Rough figures, taken from calculations and perturbed at random.

The approximate PBE0 data give the charge-state transition level (+/0) referenced to the VBM for the Zr-Sr pair (Zr(Hf)–Sr(Hf)) in monoclinic HfO2 (P21/c) (remark: the host may rearrange around Sr_Hf–Zr_Hf(+1)) as about 1.26 eV.
According to approximate PBE0, the charge-state transition level (+/0) referenced to the VBM for Ti on Hf's site next to interstitial O in monoclinic HfO2 (P21/c) equals about 1.91 eV.
The predicted charge-state transition level (4+/3+) referenced to the VBM for the Si-N pair (Si(Y)–N(O)) in bixbyite Y2O3, using approximate HSE, is about 1.15 eV.
The charge-state transition level (0/-) referenced to the VBM that approximate HSE assigns to the Si-La pair (Si(Hf)–La(Zr)) in HfZrO4 (Pc, ordered arrangement of the alloy atoms) is 1.1 eV.
Q: What is the approximate HSE charge-state transition level (3+/+) referenced to the VBM for the Y-C pair (Y(Hf)–C(O)) in ferroelectric orthorhombic HfO2 (remark: the host may rearrange around C_O–Y_Hf(+3))? A: 2.8 eV.
System: a substitutional Ag atom in Si-I (remark: at or just beyond a band edge in HSE06); functional: approximate HSE; charge-state transition level (2+/+) referenced to the VBM: -0.4 eV.
This section concerns the vacancy-F pair (V(Hf)–F(O)) in HfSiO4 (I41/amd) (remark: the host may rearrange around F_O–v_Hf(+1)), whose charge-state transition level (+/-) referenced to the VBM in approximate r²SCAN is 0.48 eV.
Using approximate PBE0, we find that the charge-state transition level (+/0) referenced to the VBM for Ga on Zn's site next to Zn on Ga's site in InGaZnO4 (P2/m, an ordered alloy) is 0.2 eV.
Note that the approximate PBE0 charge-state transition level (6+/5+) referenced to the VBM for C on O's site next to Ti on Ga's site in β-Ga2O3 (C2/m) (remark: C_O–Ti_Ga(+6) has rearranged away from the named sites; C_O–Ti_Ga(+6) may not be converged; the host may rearrange around C_O–Ti_Ga(+5); C_O–Ti_Ga(+5) may not be converged; the host may rearrange around C_O–Ti_Ga(+6)) is 1.5 eV.
